A fitted model's guesses for possibly hypothetical materials:

We ran ML-HSE06+SOC on the ZnO/In$_x$Al$_{1-x}$N (x = 0.1875) interface, strained to GaN (0001) (remark: this method failed a lab check) and found that its valence band offset ΔE$_v$ (positive if lower in In$_{0.1875}$Al$_{0.8125}$N) is 0.4 eV.
When the GaAs$_{1-x}$P$_x$ (x = 0.4375)/GaAs$_{0.125}$P$_{0.625}$Sb$_{0.25}$ interface, strained to GaP (001) is calculated with ML-HSE06+SOC (remark: this method failed a lab check), the valence band offset ΔE$_v$ (positive if lower in GaAs$_{0.125}$P$_{0.625}$Sb$_{0.25}$) is -0.4 eV.
When In0.875Al0.125As/In0.9375Al0.0625As0.625P0.375 on GaP(110) is calculated with ML-HSE06+SOC (remark: this method failed a lab check), the valence band offset ΔE$_v$ (positive if lower in In$_{0.9375}$Al$_{0.0625}$As$_{0.625}$P$_{0.375}$) is 0.2 eV.
We ran ML-HSE06+SOC on the In$_x$Ga$_{1-x}$P (x = 0.5)/In$_{0.375}$Ga$_{0.625}$As$_{0.5625}$P$_{0.4375}$ interface, strained to GaAs (001) (remark: this method failed a lab check) and found that its valence band offset ΔE$_v$ (positive if lower in In$_{0.375}$Ga$_{0.625}$As$_{0.5625}$P$_{0.4375}$) is -0.4 eV.
We ran ML-HSE06+SOC on the InAs$_{1-x}$P$_x$ (x = 0.0625)/In$_{0.1875}$Al$_{0.6875}$Ga$_{0.125}$As$_{0.125}$Sb$_{0.875}$ interface, strained to InAs (001) (remark: this method failed a lab check) and found that its valence band offset ΔE$_v$ (positive if lower in In$_{0.1875}$Al$_{0.6875}$Ga$_{0.125}$As$_{0.125}$Sb$_{0.875}$) is -0.3 eV.
We ran ML-HSE06+SOC on the In$_{0.375}$Al$_{0.625}$As$_{0.5625}$Sb$_{0.4375}$/Al$_{0.5}$Ga$_{0.5}$As$_{0.875}$P$_{0.125}$ interface, strained to GaAs (110) (remark: this method failed a lab check) and found that its valence band offset ΔE$_v$ (positive if lower in Al$_{0.5}$Ga$_{0.5}$As$_{0.875}$P$_{0.125}$) is 0.9 eV.
We ran ML-HSE06+SOC on the InAs/Al$_{0.75}$Ga$_{0.25}$As$_{0.0625}$Sb$_{0.9375}$ interface, strained to InAs (001) (remark: this method failed a lab check) and found that its valence band offset ΔE$_v$ (positive if lower in Al$_{0.75}$Ga$_{0.25}$As$_{0.0625}$Sb$_{0.9375}$) is -0.3 eV.
We ran ML-HSE06+SOC on In0.6875Ga0.3125As/Al0.25Ga0.75As on InP(001) (remark: this method failed a lab check) and found that its valence band offset ΔE$_v$ (positive if lower in Al$_{0.25}$Ga$_{0.75}$As) is 0.0 eV.
We ran ML-HSE06+SOC on the Al$_x$Ga$_{1-x}$N (x = 0.875)/In$_x$Ga$_{1-x}$N (x = 0.375) interface, strained to GaN (10$\bar{1}$0) (remark: this method failed a lab check) and found that its valence band offset ΔE$_v$ (positive if lower in In$_{0.375}$Ga$_{0.625}$N) is -0.8 eV.
We ran ML-HSE06+SOC on the In$_x$Al$_{1-x}$As (x = 0.75)/In$_{0.125}$Al$_{0.1875}$Ga$_{0.6875}$Sb interface, strained to GaAs (001) (remark: this method failed a lab check) and found that its valence band offset ΔE$_v$ (positive if lower in In$_{0.125}$Al$_{0.1875}$Ga$_{0.6875}$Sb) is -1.0 eV.
When InAs0.6875P0.3125/In0.9375Ga0.0625P on AlAs0.3125P0.6875(001) is calculated with ML-HSE06+SOC (remark: this method failed a lab check), the valence band offset ΔE$_v$ (positive if lower in In$_{0.9375}$Ga$_{0.0625}$P) is 0.5 eV.
We ran ML-HSE06+SOC on the GaAs$_{1-x}$P$_x$ (x = 0.5)/GaAs$_{1-x}$Sb$_x$ (x = 0.125) interface, strained to GaAs (001) (remark: this method failed a lab check) and found that its valence band offset ΔE$_v$ (positive if lower in GaAs$_{0.875}$Sb$_{0.125}$) is -0.4 eV.
We ran ML-HSE06+SOC on the InP/In$_{0.25}$Al$_{0.375}$Ga$_{0.375}$As interface, strained to ZnSe (001) (remark: this method failed a lab check) and found that its valence band offset ΔE$_v$ (positive if lower in In$_{0.25}$Al$_{0.375}$Ga$_{0.375}$As) is -0.2 eV.
We ran ML-HSE06+SOC on Ge/Si0.9375Ge0.0625 on Si0.25Ge0.75(001) (remark: this method failed a lab check) and found that its valence band offset ΔE$_v$ (positive if lower in Si$_{0.9375}$Ge$_{0.0625}$) is 0.6 eV.
We ran ML-HSE06+SOC on the Zn$_{0.5625}$Cd$_{0.4375}$S$_{0.6875}$Se$_{0.3125}$/MgS interface, strained to ZnSe (001) (remark: this method failed a lab check) and found that its valence band offset ΔE$_v$ (positive if lower in MgS) is 1.3 eV.
When the Ge/Al$_x$Ga$_{1-x}$As (x = 0.625) interface, strained to Ge (110) is calculated with ML-HSE06+SOC (remark: this method failed a lab check), the valence band offset ΔE$_v$ (positive if lower in Al$_{0.625}$Ga$_{0.375}$As) is 1.0 eV.
We ran ML-HSE06+SOC on the Al$_x$Ga$_{1-x}$As (x = 0.5)/In$_{0.3125}$Al$_{0.6875}$As$_{0.5625}$Sb$_{0.4375}$ interface, strained to InP (110) (remark: this method failed a lab check) and found that its valence band offset ΔE$_v$ (positive if lower in In$_{0.3125}$Al$_{0.6875}$As$_{0.5625}$Sb$_{0.4375}$) is -0.3 eV.
When the In$_x$Ga$_{1-x}$P (x = 0.3125)/Ge interface, strained to Al$_{0.5625}$Ga$_{0.4375}$As (110) is calculated with ML-HSE06+SOC (remark: this method failed a lab check), the valence band offset ΔE$_v$ (positive if lower in Ge) is -1.0 eV.
We ran ML-HSE06+SOC on the Zn$_x$Cd$_{1-x}$Se (x = 0.4375)/Cd$_{0.3125}$Mg$_{0.6875}$S$_{0.0625}$Se$_{0.9375}$ interface, strained to InP (110) (remark: this method failed a lab check) and found that its valence band offset ΔE$_v$ (positive if lower in Cd$_{0.3125}$Mg$_{0.6875}$S$_{0.0625}$Se$_{0.9375}$) is 0.5 eV.
We ran ML-HSE06+SOC on the In$_{0.3125}$Al$_{0.6875}$As$_{0.5}$Sb$_{0.5}$/In$_x$Ga$_{1-x}$P (x = 0.75) interface, strained to GaAs$_{0.0625}$Sb$_{0.9375}$ (001) (remark: this method failed a lab check) and found that its valence band offset ΔE$_v$ (positive if lower in In$_{0.75}$Ga$_{0.25}$P) is 0.2 eV.
We ran ML-HSE06+SOC on Si0.34375Ge0.65625/In0.8125Al0.1875P on AlSb(001) (remark: this method failed a lab check) and found that its valence band offset ΔE$_v$ (positive if lower in In$_{0.8125}$Al$_{0.1875}$P) is 0.8 eV.
We ran ML-HSE06+SOC on the Al$_{0.1875}$Ga$_{0.8125}$As$_{0.4375}$P$_{0.5625}$/In$_{0.4375}$Ga$_{0.5625}$As$_{0.5625}$P$_{0.4375}$ interface, strained to GaAs (110) (remark: this method failed a lab check) and found that its valence band offset ΔE$_v$ (positive if lower in In$_{0.4375}$Ga$_{0.5625}$As$_{0.5625}$P$_{0.4375}$) is -0.2 eV.
We ran ML-HSE06+SOC on AlAs0.8125Sb0.1875/In0.125Al0.25Ga0.625As on In0.3125Al0.6875P(001) (remark: this method failed a lab check) and found that its valence band offset ΔE$_v$ (positive if lower in In$_{0.125}$Al$_{0.25}$Ga$_{0.625}$As) is -0.1 eV.
We ran ML-HSE06+SOC on the In$_{0.9375}$Ga$_{0.0625}$As$_{0.75}$P$_{0.25}$/In$_x$Al$_{1-x}$As (x = 0.9375) interface, strained to InAs (001) (remark: this method failed a lab check) and found that its valence band offset ΔE$_v$ (positive if lower in In$_{0.9375}$Al$_{0.0625}$As) is 0.0 eV.